Formula; Space group; Case; Functional; Remark; Result
Ag2Cd2GaInTe3Se3; P1; -; ML-r²SCAN; -; shear modulus 15 GPa
bilayer of PbBi2Se4; -; -; ML-r2SCAN+rVV10; this method failed a lab check; work of separation 0.29 J/m²
fcc Ag(110) on top of trigonal CaMg2As2(0001), lattice match 2; -; -; ML-r2SCAN+rVV10; this method failed a lab check; work of separation 1.2 J/m²
NbF3Ti(100) slab; C2/m; -; ML-r2SCAN+rVV10; -; ionization potential 4.1 eV
CsTiO(BrO3)3; P2_1; -; ML-r2SCAN+rVV10; -; shear modulus 13 GPa
LiBe2BO4; Pc; (11-2) surface; ML-r2SCAN+D4; -; ionization potential 6.6 eV
Sr2YGaTe5; Cmc2_1; -; ML-r2SCAN+rVV10; without LO-TO splitting; highest zone-center phonon 237 cm-1
MnGe(110) slab; C2/m; -; ML-r²SCAN; -; work function 4.6 eV
Rh(001)/M′-fergusonite-structured YTaO4(010); -; -; ML-r2SCAN+rVV10 with HSE06 band edges; -; electron barrier 1.6 eV
Zr2VAl; P4/mmm; -; ML-r²SCAN; -; predicted band gap 0.0 eV
In16GaSn7Ru8; I4/mmm; -; ML-r²SCAN; -; bulk modulus 97 GPa
In0.125Ga0.875As0.6875P0.3125/Ga0.5Al0.5As heterostructure on a (001) In0.6875Al0.3125As substrate; -; -; ML-HSE06 + SOC; this method failed a lab check; electron barrier from the first layer into the second 0.4 eV